Approximate values from a learned model for materials that may not exist (not first-principles results).

formula  space group  system  method  remark  result
BaSr3F8  Pm-3m  substitutional O impurity at the F site (O(F))  ML-HSE06  further charges may be stable  acceptor ionization energy (0/-) 4.46 eV
non-crystalline As52S39Si9  -  -  an ML model of a learned potential  -  dens. 3.18 g/cc
KCuHfTe3  Cmcm  -  ML-r²SCAN+rVV10  -  bulk modulus 31.9 GPa
CsYIr4Si4  P4/mmm  -  ML-r²SCAN  -  shear modulus of elasticity 58 GPa
amorphous Al32Ta24Sr24Si20 oxide  -  -  ML-r²SCAN  a learned potential made the glass  formation energy -3.13 eV/atom
LaYO3/BaZr0.75Hf0.25O3 on BiIn0.5Y0.5O3(001)  -  -  an ML model of a dielectric-dependent hybrid + SOC  this method failed a lab check  conduction band lineup (second layer measured from the first layer) -1.98 eV
Ag2CdO4  I41/a  substitutional F impurity at the O site (F(O))  ML-HSE06  further charges may be stable  acceptor ionization energy (0/-) 1.93 eV
Ba2TeSi2O8  P4bm  -  ML-r²SCAN+U, with HSE06's ε∞  -  static relative permittivity 12.9
Ge0.6875Si0.3125/InP heterojunction on GaAs(001)  -  -  ML-HSE06 + SOC  this method failed a lab check  valence band lineup (first layer measured from the second layer) 0.59 eV
NbFeZn2  Cmcm  -  ML-r²SCAN  -  ħω_p 2.92 eV
non-crystalline Ta2O5-Al2O3-SiO2 (molar ratio 43:22.3:34.7)  -  -  ML-r²SCAN  a learned potential made the glass  formation energy -2.97 eV/atom
MnRh4Ga5  P4/mmm  -  ML-r²SCAN  -  ħω_p 3.86 eV